AlCuFeNb2O12W [P-1] was studied in ML-r²SCAN, where its predicted minimum direct band gap equals 1.2 eV.
Within ML-r2SCAN shifted to the HSE06 gap, AlGa3N4 [I-42m] is found to have an α_dir(589 nm) of 0 per μm.
Within ML-r²SCAN, Ni12Si3Ta [P4/mmm] is found to have a ρ_0λ product of 36 ×10⁻¹⁶ Ω m².
Within ML-r²SCAN, In3Pt2Sr [Cmcm] is found to have a spin-orbit-corrected cohesive energy E_coh of 3.8 eV per atom.
Ga8HfSn [P2_1/m] was studied in ML-r²SCAN, where its mean imaginary part of the interband dielectric function from 800 to 2500 nm equals 77.
TcPt8 [Cm] was studied in ML-r²SCAN, where its C12 equals 216 GPa.
CoRuSc4 [P4/mmm] was studied in ML-r²SCAN, where its imaginary dielectric function ε_2 (interband only) at 0.75 eV equals 34.
Within ML-r²SCAN, AgPS4Zn2 [I-42m] is found to have a m_e* along c of 0.4 m_e.
Ca3HfMoO14Sn3 [C2] (at 300 K) was studied in ML-r²SCAN, where its lattice heat diffusivity equals 0.6 mm²/s.
Within ML-r²SCAN, Ba2MgY [P4/mmm] is found to have a localised surface plasmon Q factor (−ε_1/ε_2) for 633 nm light of 0.3.
Within ML-r²SCAN, Ra2ZnMoO6 [Fm-3m] (at 300 K) is found to have a frequency at which the normalised accumulated lattice thermal conductivity reaches 90% of 275 cm-1.
the interface of Si0.6875Ge0.3125 with Si0.9375Ge0.0625 grown on Ge(001) was studied in ML-HSE06+SOC, where its predicted energy gap of the first layer equals 0.6 eV.